A machine-learned model estimated all of the following values to approximate the stated functional; they are not calculations or measurements. Some random noise has been added.

What does surrogate DFT-HSE06 give for the complex binding energy (isolated defects minus complex) for neutral defects of a Pt dopant on a Sn site complexed with an O vacancy in α-SnO? 1.3 eV.
The surrogate DFT-HSE06 functional places the E_bind (neutral pair from neutral constituents, positive = bound) for Br on As's site next to interstitial Ta in CuAu-type InGaAs2 (an ordered alloy) at 0.2 eV.
The relaxed interfacial work of separation obtained with surrogate r²SCAN+rVV10 for silver (111) bonded to rutile-type iridium oxide (100) with F at a coverage of 0.90 ML in between (remark: this method has passed no lab check, and failed one on pairs that react) is 2.27 J m-2.
The surrogate DFT-r2SCAN number for the interfacial work of separation (both surfaces relaxed, impurity retained by the one that binds it more strongly) of calcium (111) in contact with bixbyite-type scandium oxide (110) across an interface containing an amount of B equivalent to 0.73 ML (remark: not checked against measurements) is 0.8 J m-2.
The surrogate DFT-HSE06 data give the binding energy of the complex (energy released on pairing) for neutral defects for the Cr–vacancy complex (Crᵢ–V_{S}) in zincblende ZnS as 2.4 eV.
Method: surrogate DFT-HSE06; property: incremental interstitial binding energy; structure: the defect in diamond-cubic Ge (Fd-3m) made by adding the Na interstitial to a cluster of three Mg substituted next to a vacancy (remark: all defects neutral); value: 1.87 eV.
Based on surrogate DFT-r2SCAN, the dopant segregation energy for the B interstitial at the junction of tin and SiGe (100) (remark: an idealized interface) is estimated at -1.8 eV.
